Estimated by a model fitted to DFT

Task: estimate the surrogate r2SCAN+rVV10 result for rhombohedral SbI<sub>3</sub>(0001) with a tetragonal ZrO<sub>2</sub>(101) overlayer.
Answer: ideal work of separation (W<sub>sep</sub>) 0.41 J/m²

Task: estimate the surrogate r2SCAN+rVV10 result for orthorhombic BiInO<sub>3</sub>(110) with a cubic ZrRh<sub>3</sub>(100) overlayer (remark: this method failed a lab check: work of separation).
Answer: ideal work of separation (W<sub>sep</sub>) 1.66 J/m²